Estimates for ideal, clean interfaces

ML-predicted r2SCAN+rVV10 predicts that MgPd(110) [Pm3̄m] on LaOCl(001) [P4/nmm] (remark: this method failed a lab check: work of separation) has a work of separation of 0.39 J/m².
ML-predicted r2SCAN+rVV10 predicts that VB₂(101̄2) [P6/mmm] on ZrC(100) [Fm3̄m] has a work of separation of 2.77 J/m².
ML-predicted r2SCAN+rVV10 gives HoMg(110) [Pm3̄m] on SrN₂O₆(110) [Pa3̄] (remark: this method failed a lab check: work of separation) a work of separation of 2.76 J/m².
ML-predicted r2SCAN+rVV10 gives MgCu₂(111) [Fd3̄m] on MgBe₂N₂(0001) [P3̄m1] (remark: this method failed a lab check: work of separation) a work of separation of 1.44 J/m².
ML-predicted r2SCAN+rVV10 gives Si(111) [Fd3̄m] on ZnS(111)B [F4̄3m] a work of separation of 1.64 J/m².
ML-predicted r2SCAN+rVV10 predicts that TiSe(101̄0) [P6₃/mmc] on LuIr₂(110) [Fd3̄m] has a work of separation of 2.84 J/m².
ML-predicted r2SCAN+rVV10 predicts that LaSe(100) [Fm3̄m] on PdAs₂(100) [Pa3̄] has a work of separation of 2.14 J/m².
ML-predicted r2SCAN+rVV10 gives the B-terminated TaB₂(0001) (aluminium diboride type)–CuAu(101) interface (remark: this method has passed no lab check, and failed one on pairs that react) a work of separation of 2.5 J/m².
ML-predicted r2SCAN+rVV10 predicts that Ca₃SiO(001) [Pnma] on Tl₂PtCl₆(110) [Fm3̄m] has a work of separation of 1.65 J/m².
ML-predicted r2SCAN+rVV10 gives HfSi(210) [Pnma] on Co₂Si(100) [Pnma] a work of separation of 4.12 J/m².
ML-predicted r2SCAN+rVV10 predicts that ZrB₁₂(110) [Fm3̄m] on GdGaO₃(100) [Pnma] (remark: this method failed a lab check: work of separation) has a work of separation of 2.32 J/m².
ML-predicted r2SCAN+rVV10 predicts that P4/mmm NbIr(110) on I41/amd WB(001) has a work of separation of 5.33 J/m².
ML-predicted r2SCAN+rVV10 gives HoMg(110) [Pm3̄m] on Nb(110) [Im3̄m] a work of separation of 2.9 J/m².
ML-predicted r2SCAN+rVV10 gives CaCrO₄(101) [I4₁/amd] on Sr₂Nb₂O₇(010) [Cmc2₁] a work of separation of 0.94 J/m².
ML-predicted r2SCAN+rVV10 gives P4/mmm MnGa(001) on F-43m GaSb(111)A (remark: this method failed a lab check: work of separation) a work of separation of 2.28 J/m².
ML-predicted r2SCAN+rVV10 predicts that SrPd₂(111) [Fd3̄m] on Ag(100) [Fm3̄m] has a work of separation of 1.78 J/m².